Estimates, from a fitted model

Table. ML-estimated indentation hardness [GPa].
NbCoSePd | 4.53
Y₂.₉₈₅Nd₀.₀₁₅Al₅O₁₂ | 16.6
Tl3AsO3 | 1.04
Cu3In | 2.87
Zr₁.₇Nb₀.₃AlC | 6.1
BaIn₂GeSe₆ | 3.13
Zn₃Ge | 2.76
CeO | 6.4
Y₂Co₁₇ | 4.89
Pt₀.₄₈Rh₀.₅₂ | 0.77
HoP₀.₉₇N₀.₀₃S | 4.95
Mo₅SiC₂ | 11.9
PAlNi | 6.6
MoAlSi | 8.9
FeLiNi | 2.42
La₃ClO₄ | 3.78
MnPdRh | 3.06
Ta₀.₂₃V₀.₇₇ | 4.24
Nb₀.₃₇Co₂.₆₃ | 5.1
Zr₃Ge₄ | 7.3
SrCo₁.₆W₀.₄Ge₂ | 5.3
Hf₅Si₃ | 12.0
CoGeS | 7.9
LiNi₂O₄ | 7.7
Ta₀.₇V₀.₃C | 32.7
Fe₂.₇Pt₀.₃N₁.₀₈ | 8.2
CeMn₂Si₁.₂Ge₀.₈ | 5.7
Tb₀.₀₉Y₀.₉₁Br₃O₉ | 2.66
Hf₀.₇₁Zr₀.₂₉B₂ | 20.1
Pr₃TiGe₂ | 3.99
Bi₂.₇₇₄Sb₀.₁₄₆Cs₀.₀₂Te₁.₀₁Se₁.₇₃S₀.₃₂ [P3̄m1] | 0.92
HfRhSi | 10.0